Values estimated by a neural network for materials that may not exist

Cs₂MnTe₂ (No. 72) was studied in ML-r²SCAN+rVV10, where its phonon band centre equals 85 1/cm. Neutral V_U in K₃Sc₃USe₈ (No. 166) was studied in ML-r²SCAN+rVV10, where its net magnetic moment of the vacancy supercell relative to the pristine supercell equals -1.711 Bohr magnetons. Within ML-r²SCAN+U shifted to the HSE06 gap, Mn₂V₄CuPdO₁₄ (No. 5) is found to have an α at 589 nm (direct transitions only) of 6.1 per μm. Ca₄SiN₄ (001) (No. 2) was studied in ML-DFT-r2SCAN, where its direction-averaged surface stress (tensile positive) equals 0.69 N/m. Zr₅VGa₂ (No. 115) was studied in ML-DFT-r2SCAN, where its maximum sphere-projected spin moment equals 1.95 Bohr magnetons. BaPt₂Se₃ (No. 92) was studied in ML-DFT-r2SCAN, where its electronic polarizability α_e equals 26.7 Å³ per formula unit. Within ML-DFT-r2SCAN, Ca₅La₃InPd₆ (No. 71) is found to have a net magnetic moment μ of 0.001 Bohr magnetons per atom. Be₂SnCl₈ (No. 12) was studied in ML-r²SCAN+rVV10 shifted to the HSE06 gap, where its 589 nm birefringence equals 0.089.